## BaGeP₂ in I4̄2d, (110)-oriented surface
ML-r²SCAN results
valence band maximum below the vacuum level: 3.86 eV

## a-Sn₀.₇₉Si₀.₁₆W₀.₀₅O₂.₀₅
ML-r²SCAN+rVV10 results
remark: a learned potential made the glass
formation energy relative to the pure elements: -1.91 eV per atom

## amorphous S38Ge33Zr29 oxide
ML-r²SCAN+rVV10 results
remark: a learned potential made the glass
E: 59 GPa

## VScO₂ in R3̄m
ML-r²SCAN, quasi-harmonic to first order results
direction-averaged linear expansion coefficient αL(300 K) computed with the r2SCAN functional: 7.2 ×10⁻⁶ K⁻¹

## amorphous SiO₂/HfO₂ stack with an oxide layer whose cations are 75% neodymium and 25% niobium
ML-r²SCAN results
remark: a learned potential made the glass; this method failed a lab check; the HfO2 is largely crystalline
ΔVt: -0.431 V

## a-Ge₅₄Se₁₈Te₂₈
ML-r²SCAN results
remark: a learned potential made the glass
low-frequency dielectric constant: 27.3

## In₃₂BP₃₁ in P4̄3m, (100)-oriented surface
ML-r²SCAN+rVV10 results
surface energy per unit area: 1.06 J/m²

## Cd₂SrCl₆ in C2/m
ML-HSE results
predicted bandgap: 5.21 eV

## Dy₂Co₂Al in Immm
ML-r²SCAN results
formation energy per atom: -0.29 eV per atom

## Ca3InAs3 in Pnma
ML-r²SCAN+rVV10 results
formation energy per atom: -1.20 eV per atom

## interface between La(111) and LaAlO₃(101̄0)
ML-r²SCAN+rVV10 with HSE06 band edges results
electron Schottky barrier: 1.05 eV

## HfTiO in P2₁/c
ML-r²SCAN results
bulk resistivity at room temperature: 42.8 micro-ohm cm

## Hf₃Ga₆Cu₉Si in P1̄
ML-r²SCAN results
formation energy per atom: -0.29 eV per atom

## Pnma CoB(210)/C2/c ZnSiO₃(010) contact
ML-r²SCAN+rVV10 with HSE06 band edges results
remark: this method failed a lab check
electron Schottky barrier: 1.93 eV

## ordered NaBr₀.₂Cl₀.₈ in R3̄m, (112̄0)-oriented surface
ML-r²SCAN results
valence band maximum below the vacuum level: 6.28 eV

## Ba₂Al₃SbO₈ in Pmmn
ML-r²SCAN+U results
shear elastic modulus: 38.3 GPa

## Ba3PdAs in P21/c, (100) surface
ML-r²SCAN+rVV10 results
electron work function: 2.33 eV

## strontium selenide in Fm3̄m, Va_Se⁰ center, at the Se-rich extreme
ML-r²SCAN+rVV10 results
formation energy: 5.25 eV

## Ca₂Hf₃S₈ in C2/m, T = 300 K
ML-r²SCAN results
isotopically pure lattice thermal conductivity: 3.7 W/(m K)

## FeCo₃Ir₄ in I4/mmm
ML-r²SCAN, quasi-harmonic to first order results
direction-averaged linear expansion coefficient αL(300 K) computed with the r2SCAN functional: 9.0 ×10⁻⁶ K⁻¹

## NaZn(BH₄)₃ in P2₁/c, (001)-oriented surface
ML-r²SCAN results
surface energy per unit area: 0.06 J/m²

## Mo₃Au₄ in R3̄
ML-r²SCAN results
remark: without LO-TO splitting
ω_max(Γ): 226 cm-1

## a-SiYOxNy (Si:Y = 97:3, O:N = 57:43)
ML-r²SCAN+rVV10 results
remark: a learned potential made the glass
formation energy relative to the pure elements: -2.06 eV per atom

## a-MgSiOxNy (Mg:Si = 63:37, O:N = 79:21)
ML-HSE results
remark: a learned potential made the glass
predicted bandgap with tail states: 4.08 eV

## NbIr₇N₁₆ in P1, (111̄)-oriented surface
ML-r²SCAN results
surface energy per unit area: 1.32 J/m²

## 1L HfSe₂ contacted by IrTe₂
ML-r²SCAN+rVV10 results
rigid work of separation: 0.28 J/m²

## ordered Hf₀.₅Ti₀.₅O₂ in P2₁
ML-r²SCAN results
hole mass: 2.57 m_e

## Fm3̄m Ag(100)/P6₃mc GaN(101̄0) contact
ML-r²SCAN+rVV10 with HSE06 band edges results
remark: this method failed a lab check
electron Schottky barrier: 1.41 eV

## Cd₃SeS₂ in Cmc2₁
ML-HSE results
formation energy per atom: -0.77 eV per atom

## Y5BTe4 in I4/m
ML-r²SCAN+rVV10 results
shear elastic modulus: 39.7 GPa

## Ta2GaCo3P2Pd9 in Pmm2
ML-r²SCAN results
predicted bandgap: 0.00 eV

## Te₁₈H₄₂S₄O₄ in P1̄
ML-HSE results
predicted bandgap: 0.17 eV